Ir incorporated on the N sublattice in triclinic C12H14Cl2N2O8 (P-1, no. 2) (in the growth that favours it most) was studied in ML-r2SCAN with HSE06 band edges (remark: further charges may be stable), where its formation energy with the Fermi level at midgap equals 3.5 eV. Vanadium incorporated on the Sc sublattice in monoclinic Sc2Si2O7 (P21/c, no. 14) (in the growth that favours it most) was studied in ML-r2SCAN with HSE06 band edges (remark: further charges may be stable), where its formation energy with the Fermi level at midgap equals 0.5 eV. An As-on-S antisite in rhombohedral CdGaAsS (R3m, no. 160) (in the growth that favours it most) was studied in ML-r2SCAN+rVV10 with HSE06 band edges (remark: further charges may be stable), where its formation energy with the Fermi level at midgap equals 0.4 eV. Ho incorporated on the La sublattice in orthorhombic LaYTe3 (Cmcm, no. 63) (in the growth that favours it most) was studied in ML-r2SCAN+rVV10 with HSE06 band edges (remark: further charges may be stable), where its formation energy with the Fermi level at midgap equals 0.4 eV. Within an ML model of the study of a defect (r2SCAN, against HSE06's band edges), a B interstitial in monoclinic Bi2O2(SO4) (C2/c, no. 15) (remark: further charges may be stable) is found to have a defect formation enthalpy at mid-gap E_F under the growth conditions most favourable to the defect of 2.5 eV. Within ML-r2SCAN with HSE06 band edges, Bi on Sr's site in SrBi2B2O7 (R32) (in the growth that favours it most) (remark: further charges may be stable) is found to have a formation energy with the Fermi level at midgap of 0.2 eV. A H interstitial in tetragonal HfZrO4 (P-4m2, no. 115) was studied in an ML model of the study of a defect (r2SCAN, against HSE06's band edges, with one trapped carrier's self-interaction removed) (remark: further charges may be stable), where its defect formation enthalpy at mid-gap E_F under the growth conditions most favourable to the defect equals 1.2 eV. S incorporated on the N sublattice in orthorhombic Mg3N2O8 (Cmce, no. 64) was studied in an ML model of the study of a defect (r2SCAN, against HSE06's band edges) (remark: further charges may be stable), where its defect formation enthalpy at mid-gap E_F under the growth conditions most favourable to the defect equals 2.4 eV. An O self-interstitial in orthorhombic V2CdCu6Se6O3 (Cmcm, no. 63) (in the growth that favours it most) was studied in ML-r2SCAN with HSE06 band edges (remark: further charges may be stable), where its formation energy with the Fermi level at midgap equals 1.9 eV. A B-on-Zr antisite in monoclinic BaZr(BO3)2 (P21/m, no. 11) was studied in an ML model of the study of a defect (r2SCAN, against HSE06's band edges, with one trapped carrier's self-interaction removed) (remark: further charges may be stable), where its defect formation enthalpy at mid-gap E_F under the growth conditions most favourable to the defect equals 1.6 eV. Interstitial Zn in Ba2BiO4 (P1) (in the growth that favours it most) was studied in ML-r2SCAN with HSE06 band edges (remark: further charges may be stable), where its formation energy with the Fermi level at midgap equals 2.5 eV. N incorporated on the F sublattice in hexagonal tungsten bronze-type AlF3 (in the growth that favours it most) was studied in ML-r2SCAN with HSE06 band edges (remark: further charges may be stable), where its formation energy with the Fermi level at midgap equals 3.2 eV. A H interstitial in monoclinic Ba2Cu2S3 (C2/m, no. 12) was studied in an ML model of the study of a defect (r2SCAN+rVV10, against HSE06's band edges) (remark: further charges may be stable), where its defect formation enthalpy at mid-gap E_F under the growth conditions most favourable to the defect equals 1.3 eV. Within an ML model of the study of a defect (r2SCAN+rVV10, against HSE06's band edges), a H interstitial in triclinic InGaP2 (P-1, no. 2) (remark: further charges may be stable) is found to have a defect formation enthalpy at mid-gap E_F under the growth conditions most favourable to the defect of 1.7 eV. Within ML-r2SCAN with HSE06 band edges, interstitial H in Mg2InPN4 (Pmn21) (in the growth that favours it most) (remark: further charges may be stable) is found to have a formation energy with the Fermi level at midgap of 1.0 eV. A Zn vacancy defect in tetragonal HgZnTe2 (P-4m2, no. 115) (in the growth that favours it most) was studied in ML-r2SCAN with HSE06 band edges (remark: further charges may be stable), where its formation energy with the Fermi level at midgap equals 0.6 eV. Within ML-r2SCAN+rVV10 with HSE06 band edges, Sb incorporated on the Te sublattice in monoclinic Nb2SiTe4 (P21/c, no. 14) (in the growth that favours it most) (remark: further charges may be stable) is found to have a formation energy with the Fermi level at midgap of 0.5 eV. Within ML-r2SCAN with HSE06 band edges, Mg incorporated on the Sc sublattice in orthorhombic Sc2S3 (Fddd, no. 70) (in the growth that favours it most) (remark: further charges may be stable) is found to have a formation energy with the Fermi level at midgap of 0.5 eV. Y incorporated on the Sr sublattice in monoclinic Sr2NiTeO6 (C2/m, no. 12) (in the growth that favours it most) was studied in ML-r2SCAN with HSE06 band edges (remark: further charges may be stable), where its formation energy with the Fermi level at midgap equals 0.5 eV. Within an ML model of the study of a defect (r2SCAN, against HSE06's band edges), a H interstitial in monoclinic GeSi2O6 (C2/c, no. 15) (remark: further charges may be stable) is found to have a defect formation enthalpy at mid-gap E_F under the growth conditions most favourable to the defect of 1.0 eV. Cr incorporated on the In sublattice in tetragonal AgCd2InSe4 (I-42m, no. 121) (in the growth that favours it most) was studied in ML-r2SCAN+rVV10 with HSE06 band edges (remark: further charges may be stable), where its formation energy with the Fermi level at midgap equals 1.4 eV. A H interstitial in tetragonal Ba2ZrO4 (I4/mmm, no. 139) was studied in an ML model of the study of a defect (r2SCAN, against HSE06's band edges) (remark: further charges may be stable), where its defect formation enthalpy at mid-gap E_F under the growth conditions most favourable to the defect equals 0.6 eV. Within ML-r2SCAN with HSE06 band edges, N on O's site in BaAgP3O9 (P212121) (in the growth that favours it most) (remark: further charges may be stable) is found to have a formation energy with the Fermi level at midgap of 1.6 eV. Within an ML model of the study of a defect (r2SCAN, against HSE06's band edges, with one trapped carrier's self-interaction removed), a H interstitial in tetragonal GeS2 (I-42d, no. 122) (remark: further charges may be stable) is found to have a defect formation enthalpy at mid-gap E_F under the growth conditions most favourable to the defect of 1.4 eV.